A fitted model's guesses:

When MgNb2Ga8Ag2Ge (Immm) is calculated with ML-r²SCAN, the estimated E_gap is 0.00 eV.

We ran ML-PBEsol with spin–orbit coupling on tetragonal V5In (P42/mmc, No. 131) and found that its resistivity ρ at 300 K is 155 μΩ-cm.